Machine-learning estimates for possibly hypothetical materials (not simulated directly)

| crystal | functional | remark | effective work function (EWF) [eV] |
|---|---|---|---|
| MoMg on amorphous HfSiO4 | ML-r2SCAN | a learned potential made the glass; this method failed a lab check | 3.7 |
| Ba3Bi/HfSiO4 interface | ML-r2SCAN | a learned potential made the glass; this method failed a lab check | 3.6 |
| Zn3Os on amorphous ZrO2 | ML-r2SCAN | a learned potential made the glass; this method failed a lab check | 3.8 |
| crystalline Pt3Ni on amorphous HfO2 with 2 O/nm² between them | ML-r2SCAN | a learned potential made the glass; this method failed a lab check | 5.6 |
| crystalline Ru3Ta/HfO2 interface, interfacial oxygen 7 nm⁻² | ML-r2SCAN | a learned potential made the glass; this method failed a lab check | 4.8 |
| largely disordered W/ZrO2 interface, interfacial oxygen 2 nm⁻² | ML-r2SCAN | a learned potential made the glass; this method failed a lab check | 4.0 |
| crystalline Ir3W/ZrO2 interface | ML-r2SCAN | a learned potential made the glass; this method failed a lab check | 4.7 |
| largely disordered Zr3Ti on amorphous HfO2 | ML-r2SCAN | a learned potential made the glass; this method failed a lab check | 3.6 |
| crystalline NbW/HfO2 interface, interfacial oxygen 2 nm⁻² | ML-r2SCAN | a learned potential made the glass; this method failed a lab check | 3.9 |
| NiRu on amorphous ZrO2 with 7 O/nm² between them | ML-r2SCAN | a learned potential made the glass; this method failed a lab check | 5.3 |
| crystalline W3HfN4/SiO2 interface | ML-r2SCAN | a learned potential made the glass; this method failed a lab check | 4.6 |
| MoSi/Al2O3 interface | ML-r2SCAN | a learned potential made the glass; this method failed a lab check | 4.2 |
| crystalline La3ScN4/HfO2 interface, interfacial oxygen 4.5 nm⁻² | ML-r2SCAN | a learned potential made the glass; this method failed a lab check | 3.9 |
| HfZr/Al2O3 interface, interfacial oxygen 7 nm⁻² | ML-r2SCAN | a learned potential made the glass; this method failed a lab check | 3.5 |
| Au3Ta/SiO2 interface | ML-r2SCAN | a learned potential made the glass; this method failed a lab check | 4.5 |
| Cd3Mg/ZrO2 interface | ML-r2SCAN | a learned potential made the glass; this method failed a lab check | 3.6 |
| SnTi/Al2O3 interface, interfacial oxygen 2 nm⁻² | ML-r2SCAN | a learned potential made the glass; this method failed a lab check | 4.1 |
| Os3Hf on amorphous HfO2 | ML-r2SCAN | a learned potential made the glass; this method failed a lab check | 4.0 |
| crystalline Mo3NbN4/Al2O3 interface | ML-r2SCAN | a learned potential made the glass; this method failed a lab check | 3.6 |
| crystalline Mo3AlN4/HfO2 interface, interfacial oxygen 4.5 nm⁻² | ML-r2SCAN | a learned potential made the glass; this method failed a lab check | 4.8 |
| largely disordered ScV/HfSiO4 interface, interfacial oxygen 2 nm⁻² | ML-r2SCAN | a learned potential made the glass; this method failed a lab check | 3.7 |
| crystalline CdRh/Al2O3 interface, interfacial oxygen 4.5 nm⁻² | ML-r2SCAN | a learned potential made the glass; this method failed a lab check | 5.6 |
| crystalline CuTa on amorphous HfO2 | ML-r2SCAN | a learned potential made the glass; this method failed a lab check | 3.9 |
| Cd3Pt/SiO2 interface | ML-r2SCAN | a learned potential made the glass; this method failed a lab check | 3.8 |